Neural-network predictions for known or invented materials (not calculations)

## NbIr(101) (P4/mmm)/HfTe₂(0001) (P-3m1)
ML-r²SCAN+rVV10 results
remark: this method failed a lab check
work of separation: 1.27 J/m²

## Nb₃Te(100) (Pm-3n)/Hf₃Ge(100) (P4₂/n)
ML-r²SCAN+rVV10 results
remark: this method failed a lab check
work of separation: 3.99 J/m²

## Ti₅Al₂C₃(0001) (R-3m)/Rb₂TeCl₆(111) (Fm-3m)
ML-r²SCAN+rVV10 results
remark: this method failed a lab check
work of separation: 2.33 J/m²

## Zr(10-11) (P6₃/mmc)/HfZrO₄(001) (P-1) [baddeleyite (001)]
ML-r²SCAN+rVV10 results
remark: this method failed a lab check
work of separation: 2.76 J/m²

## As(0001) (R-3m)/Hf₂Ge(112) (I4/mcm), fit 2
ML-r²SCAN+rVV10 results
remark: this method failed a lab check
work of separation: 2.32 J/m²

## ZnF₂(100) (P4₂/mnm)/CsF(100) (Fm-3m)
ML-r²SCAN+rVV10 results
remark: this method failed a lab check
work of separation: 0.23 J/m²

## PtSe₂(0001) (P-3m1)/NdMg₂(100) (Fd-3m)
ML-r²SCAN+rVV10 results
remark: this method failed a lab check
work of separation: 1.87 J/m²

## MoO₂(001) (P4₂/mnm)/GaN(110) (F-43m)
ML-r²SCAN+rVV10 results
remark: this method failed a lab check
work of separation: 1.93 J/m²

## ScSi(111) (Cmcm)/NdMg₂(111) (Fd-3m)
ML-r²SCAN+rVV10 results
remark: this method failed a lab check
work of separation: 2.03 J/m²

## AgGaS₂(101) (I-42d)/BaSnO₃(100) (Pm-3m), fit 4
ML-r²SCAN+rVV10 results
remark: this method failed a lab check
work of separation: 1.08 J/m²

## Al₂O₃(0001) (R-3c)/TiN(100) (Fm-3m), fit 2
ML-r²SCAN+rVV10 results
remark: this method failed a lab check
work of separation: 1.50 J/m²

## KZnF₃(100) (Pm-3m)/ZnCN₂(110) (I-42d)
ML-r²SCAN+rVV10 results
remark: this method failed a lab check
work of separation: 0.68 J/m²

## PtTe(0001) (R-3m)/BaSiF₆(11-20) (R-3m)
ML-r²SCAN+rVV10 results
remark: this method failed a lab check
work of separation: 0.26 J/m²

## Ru(10-11) (P6₃/mmc)/V₂B₃(111) (Cmcm), fit 2
ML-r²SCAN+rVV10 results
remark: this method failed a lab check
work of separation: 5.29 J/m²

## Pnma Ni3B(001) on P63/mmc WS2(0001)
ML-r²SCAN+rVV10 results
remark: this method failed a lab check
work of separation: 1.29 J/m²

## In(110) (I4/mmm)/Cs₂SnCl₆(100) (Fm-3m)
ML-r²SCAN+rVV10 results
remark: this method failed a lab check
work of separation: 0.13 J/m²

## HfTe₃(001) (P2₁/m)/KMgH₃(110) (Pm-3m)
ML-r²SCAN+rVV10 results
remark: this method failed a lab check
work of separation: 0.27 J/m²

## CaF₂(110) (Fm-3m)/InI(010) (Cmcm)
ML-r²SCAN+rVV10 results
remark: this method failed a lab check
work of separation: 0.33 J/m²

## Ca₂GeO₄(100) (Pnma)/MgF₂(100) (P4₂/mnm)
ML-r²SCAN+rVV10 results
remark: this method failed a lab check
work of separation: 0.78 J/m²

## Si₃Ge(112) (P-4m2) [diamond structure (110)]/RuGa₂(001) (Fddd), fit 2
ML-r²SCAN+rVV10 results
remark: this method failed a lab check
work of separation: 2.66 J/m²

## ScAl₃C₃(10-10) (P6₃/mmc)/Nb₂O₅(100) (C2/c)
ML-r²SCAN+rVV10 results
remark: this method failed a lab check
work of separation: 1.50 J/m²

## MgCl₂(0001) (P-3m1)/BaTe₃(101) (P-42₁m)
ML-r²SCAN+rVV10 results
remark: this method failed a lab check
work of separation: 0.18 J/m²

## P-3m1 CaMg2N2(0001) on Pnma LaYO3(100)
ML-r²SCAN+rVV10 results
remark: this method failed a lab check
work of separation: 1.10 J/m²

## SrZrO₃(110) (Pm-3m)/PbO(100) (Pbcm)
ML-r²SCAN+rVV10 results
remark: this method failed a lab check
work of separation: 0.38 J/m²